Estimated by a model fitted to DFT

surrogate r2SCAN+rVV10 run on Im-3m K(110) on R-3m Bi2Te2S(0001) (remark: this method failed a lab check: work of separation) finished: work of separation (WoS) = 0.9 J m-2
surrogate r2SCAN+rVV10 run on Pbcn FeAl3Si2(100) on R-3 Ba2BiSbO6(01-12) (remark: this method failed a lab check: work of separation) finished: work of separation (WoS) = 1.2 J m-2
surrogate r2SCAN+rVV10 run on film of tetragonal CuAu(101) on tetragonal TaAs(001) finished: work of separation (WoS) = 3.7 J m-2
surrogate r2SCAN+rVV10 run on Pnma NiSi(001) on Pm-3m Pd3Sn(110) finished: work of separation (WoS) = 3.7 J m-2
surrogate r2SCAN+rVV10 run on Fm-3m LaTe(100) on P-1 HfZrO4(001) [baddeleyite (001)] (remark: this method failed a lab check: work of separation) finished: work of separation (WoS) = 1 J m-2
surrogate r2SCAN+rVV10 run on film of tetragonal Ta2B(101) on tetragonal YSi2(103) finished: work of separation (WoS) = 3.9 J m-2
surrogate r2SCAN+rVV10 run on film of orthorhombic PdSi(101) on cubic BeTe(111)B (remark: this method failed a lab check: work of separation) finished: work of separation (WoS) = 1.2 J m-2
surrogate r2SCAN+rVV10 run on film of rhombohedral Ba3As2O8(0001) on trigonal HfSe2(0001) finished: work of separation (WoS) = 0.3 J m-2
surrogate r2SCAN+rVV10 run on film of cubic BaMoO3(110) on tetragonal Ti5Se4(100) finished: work of separation (WoS) = 1.2 J m-2
surrogate r2SCAN+rVV10 run on film of orthorhombic SrNbO3(100) on cubic NaBr(110) (remark: this method failed a lab check: work of separation) finished: work of separation (WoS) = 1.1 J m-2
surrogate r2SCAN+rVV10 run on interface between Sr(111) and β-gallia-type Al2O3(100) (remark: this method failed a lab check: a work of adhesion's change between two substrates) finished: interfacial cleavage energy = 0.4 J m-2
surrogate r2SCAN+rVV10 run on film of hexagonal NiSb(10-10) on cubic LaPd3(100) finished: work of separation (WoS) = 2.6 J m-2
surrogate r2SCAN+rVV10 run on film of tetragonal Co2B(110) on tetragonal ZrO2(100) (remark: this method failed a lab check: work of separation) finished: work of separation (WoS) = 2.2 J m-2
surrogate r2SCAN+rVV10 run on interface between Tl(0001) and polar orthorhombic hafnia-type ZrO2(110) (remark: this method failed a lab check: a work of adhesion's change between two substrates) finished: interfacial cleavage energy = 0.6 J m-2
surrogate r2SCAN+rVV10 run on film of cubic PdSb2(100) on tetragonal WB(001) finished: work of separation (WoS) = 1.8 J m-2
surrogate r2SCAN+rVV10 run on Fm-3m LaMg3(100) on Fm-3m LaSb(100) finished: work of separation (WoS) = 1.2 J m-2
surrogate r2SCAN+rVV10 run on interface between Pd(001) and GaPO4(01−12) (remark: this method failed a lab check: a work of adhesion's change between two substrates) finished: interfacial cleavage energy = 1 J m-2
surrogate r2SCAN+rVV10 run on film of rhombohedral NaNO3(10-14) on monoclinic Ba2TiO4(10-1) finished: work of separation (WoS) = 0.7 J m-2
surrogate r2SCAN+rVV10 run on film of hexagonal Sr(10-10) on hexagonal Tm(0001) finished: work of separation (WoS) = 1.4 J m-2
surrogate r2SCAN+rVV10 run on film of tetragonal CoPt(100) on orthorhombic RuB2(100) finished: work of separation (WoS) = 3.8 J m-2
surrogate r2SCAN+rVV10 run on film of cubic YRh2(110) on cubic HfO2(110) (remark: this method failed a lab check: work of separation) finished: work of separation (WoS) = 2.4 J m-2
surrogate r2SCAN+rVV10 run on film of hexagonal Ti5Si3(10-11) on tetragonal ZnF2(110) (remark: this method failed a lab check: work of separation) finished: work of separation (WoS) = 2.4 J m-2
surrogate r2SCAN+rVV10 run on film of tetragonal NbIr(100) on cubic HfIr3(111) finished: work of separation (WoS) = 5 J m-2
surrogate r2SCAN+rVV10 run on film of cubic La2Hf2O7(110) on orthorhombic YF3(010) finished: work of separation (WoS) = 0.8 J m-2
surrogate r2SCAN+rVV10 run on film of tetragonal Ti3Ge(110) on hexagonal YCo5(10-10) finished: work of separation (WoS) = 4.4 J m-2
surrogate r2SCAN+rVV10 run on Cmcm CrB(010) on Pm-3m HfIr3(100) finished: work of separation (WoS) = 5.5 J m-2
surrogate r2SCAN+rVV10 run on film of tetragonal Ba2SnO4(001) on cubic SrZrO3(100) finished: work of separation (WoS) = 2.5 J m-2
surrogate r2SCAN+rVV10 run on film of cubic HfMo2(100) on cubic LuRh2(100) finished: work of separation (WoS) = 6 J m-2
surrogate r2SCAN+rVV10 run on interface between RuAl(110) and YTaO4(−111) (remark: this method failed a lab check: a work of adhesion's change between two substrates) finished: interfacial cleavage energy = 1.2 J m-2
surrogate r2SCAN+rVV10 run on film of hexagonal RhTe(10-10) on orthorhombic GdScO3(001) (remark: this method failed a lab check: work of separation) finished: work of separation (WoS) = 0.9 J m-2
surrogate r2SCAN+rVV10 run on film of hexagonal Be(10-10) on hexagonal Ru(0001) finished: work of separation (WoS) = 5 J m-2
surrogate r2SCAN+rVV10 run on film of cubic ScS(100) on cubic FeRh(111) finished: work of separation (WoS) = 2.1 J m-2